compound	space group	case	functional	lattice thermal conductivity κ_L [W/(m K)]
Y6NiSi2Se14	P3	at 300 K	ML-r²SCAN	1.07
Pr2CO5	Pnma	T/K = 300	ML-r²SCAN	2.76
ScSiSe3	R-3	T/K = 300	ML-r2SCAN+rVV10	7.7
NaTa3Zn4O12	P-1	at 300 K	ML-r²SCAN	2.86
BiSnF7	I422	T/K = 300	ML-r²SCAN	1.26
NaMg6ScGe2O10	C2/c	T/K = 300	ML-r²SCAN	7.5
RbFe(SeO4)2	Pnna	T/K = 300	ML-r2SCAN+U	1.09
La5Y3O12	I2_12_12_1	T/K = 300	ML-r²SCAN	5.8
SrCaLaSbO6	P21	at 300 K	ML-r²SCAN	2.71
BaLa2MgS6	P4_2/mnm	T/K = 300	ML-r2SCAN+rVV10	1.53
ScGeO3	R-3	T/K = 300	ML-r2SCAN+rVV10	16.1
K2Pd(TeO4)2	R-3	at 300 K	ML-r²SCAN	1.71
AlSi3N5	P6_3	T/K = 300	ML-r²SCAN	85
chalcopyrite ZnSiSb2	-	T/K = 300	ML-r2SCAN+rVV10	22.6
Tl3YF6	P2_1/c	T/K = 300	ML-r²SCAN	0.49
Fe2Pd2O7	Fd-3m	T/K = 300	ML-r²SCAN	6.0